Calculated results with some random noise added

We ran approximate HSE06 hybrid DFT on a N substitutional on O neighboring interstitial H (N_O–H_i) in theta-Al2O3 [C2/m] and found that its binding energy (positive if they attract) (between neutral defects) is 4.71 eV.
When a Mg substitutional on Al neighboring a Sc substitutional on Al (Mg_Al–Sc_Al) in AlN is calculated with approximate HSE06 hybrid DFT, the binding energy (positive if they attract) (Mg_Al(-1) + Sc_Al(0) → Mg_Al–Sc_Al(-1)) is -0.13 eV.
We ran approximate HSE06 hybrid DFT on a N substitutional on O neighboring a Si substitutional on Hf (N_O–Si_Hf) in HfO2 [Pca21] (remark: some electrons of N_O–Si_Hf(-3) may be the host's own) and found that its binding energy (positive if they attract) (N_O(-1) + Si_Hf(-2) → N_O–Si_Hf(-3)) is -0.68 eV.
We ran approximate HSE06 hybrid DFT on an Al substitutional on Si neighboring an Al substitutional on Si (Al_Si–Al_Si) in 4H-SiC and found that its binding energy (positive if they attract) (Al_Si(-1) + Al_Si(-1) → Al_Si–Al_Si(-2)) is -0.9 eV.
When As on the Ga site neighboring a Te substitutional on As (As_Ga–Te_As) in GaAs is calculated with approximate HSE06 hybrid DFT, the binding energy (positive if they attract) (As_Ga(0) + Te_As(+1) → As_Ga–Te_As(+1)) is 0.29 eV.